Surrogate-model predictions for materials that may not exist (not calculations)

Calculations on the Re (0001)/1L-MoTe2 contact with ML-r²SCAN+rVV10 with HSE06 band edges (remark: this method failed a lab check) yield an Ec − EF at the interface of 0.6 eV.
With ML-r²SCAN+rVV10 with HSE06 band edges, we obtain for monolayer GaSe on NiAl(110) (remark: this method failed a lab check) an Ec − EF at the interface of 1.0 eV.
With ML-r²SCAN+rVV10 with HSE06 band edges, we obtain for the CoSi2 (111)/1L-WS2 contact (remark: this method failed a lab check) an Ec − EF at the interface of 1.3 eV.
Calculations on the Sb (01-12)/1L-GaSe contact with ML-r²SCAN+rVV10 with HSE06 band edges (remark: this method failed a lab check) yield an Ec − EF at the interface of 0.9 eV.
With ML-r²SCAN+rVV10 with HSE06 band edges, we obtain for monolayer PtSe2 on Os(10-10) (remark: this method failed a lab check) an Ec − EF at the interface of 1.3 eV.
Calculations on the Pb (100)/1L-SnSe contact with ML-r²SCAN+rVV10 with HSE06 band edges (remark: this method failed a lab check) yield an Ec − EF at the interface of 0.6 eV.
Calculations on the Mo (111)/1L-TiS3 contact with ML-r²SCAN+rVV10 with HSE06 band edges (remark: this method failed a lab check) yield an Ec − EF at the interface of 0.0 eV.
With ML-r²SCAN+rVV10 with HSE06 band edges, we obtain for the Sb (01-12)/1L-WSSe (Se side down) contact (remark: this method failed a lab check) an Ec − EF at the interface of 0.9 eV.
With ML-r²SCAN+rVV10 with HSE06 band edges, we obtain for the Sc (0001)/1L-PdS2 contact (remark: this method failed a lab check) an Ec − EF at the interface of 1.3 eV.
With ML-r²SCAN+rVV10 with HSE06 band edges, we obtain for the Pb (110)/1L-MoSe2 contact (remark: this method failed a lab check) an Ec − EF at the interface of 0.5 eV.
With ML-r²SCAN+rVV10 with HSE06 band edges, we obtain for the Ru (10-11)/1L-WSi2N4 contact (remark: this method failed a lab check) an Ec − EF at the interface of 0.6 eV.
With ML-r²SCAN+rVV10 with HSE06 band edges, we obtain for the Pb (111)/1L-antimonene contact (remark: this method failed a lab check) an Ec − EF at the interface of 0.6 eV.
With ML-r²SCAN+rVV10 with HSE06 band edges, we obtain for monolayer MoSSe (Se side down) on Rh(100) (remark: this method failed a lab check) an Ec − EF at the interface of 1.0 eV.
Calculations on the HfN (100)/1L-SnO contact with ML-r²SCAN+rVV10 with HSE06 band edges (remark: this method failed a lab check) yield an Ec − EF at the interface of 1.3 eV.
With ML-r²SCAN+rVV10 with HSE06 band edges, we obtain for the AuAl2 (111)/1L-SnO contact (remark: this method failed a lab check) an Ec − EF at the interface of 1.6 eV.
With ML-r²SCAN+rVV10 with HSE06 band edges, we obtain for the Zr (0001)/1L-MoSSe (Se side down) contact (remark: this method failed a lab check) an Ec − EF at the interface of 0.7 eV.
Calculations on the AuIn2 (111)/1L-PbI2 contact with ML-r²SCAN+rVV10 with HSE06 band edges (remark: this method failed a lab check) yield an Ec − EF at the interface of -0.1 eV.
Calculations on monolayer ZrS2 on HfTe2 with ML-r²SCAN+rVV10 with HSE06 band edges (remark: this method failed a lab check) yield an Ec − EF at the interface of 0.3 eV.
With ML-r²SCAN+rVV10 with HSE06 band edges, we obtain for the RhTe2/1L-Bi2Se3 contact (remark: this method failed a lab check) an Ec − EF at the interface of -0.4 eV.
With ML-r²SCAN+rVV10 with HSE06 band edges, we obtain for the In (001)/1L-SnO contact (remark: this method failed a lab check) an Ec − EF at the interface of 1.7 eV.
With ML-r²SCAN+rVV10 with HSE06 band edges, we obtain for the Cr (110)/1L-ZrNCl contact (remark: this method failed a lab check) an Ec − EF at the interface of -0.1 eV.
Calculations on the Fe (100)/1L-WSSe (Se side down) contact with ML-r²SCAN+rVV10 with HSE06 band edges (remark: this method failed a lab check) yield an Ec − EF at the interface of 0.6 eV.
With ML-r²SCAN+rVV10 with HSE06 band edges, we obtain for monolayer ZrSe3 on In(001) (remark: this method failed a lab check) an Ec − EF at the interface of 0.4 eV.
With ML-r²SCAN+rVV10 with HSE06 band edges, we obtain for the Au (110)/1L-SnSe2 contact (remark: this method failed a lab check) an Ec − EF at the interface of 0.0 eV.